formula & space group & theory & remark & result \\
\hline
triclinic Rb2GeTeH6O8 & P-1 & ML-r²SCAN & - & effective mass of a hole (m*_h) 14.3 m_0 \\
a-Zr0.7Ti0.3O2/Ga2AsSb insulator-semiconductor interface & - & ML-r²SCAN with hybrid band edges & a learned potential made the glass; this method failed a lab check & conduction band offset (Zr0.7Ti0.3O2 relative to Ga2AsSb) 1.58 eV \\
MoIr3 on α-Ga2O3(0001) & - & ML-r²SCAN & - & interfacial energy 2.46 J/m² \\
amorphous Ge61Sn20Ga11In8 oxide & - & ML-r²SCAN+rVV10 & a learned potential made the glass & density 4.85 g/cm3 \\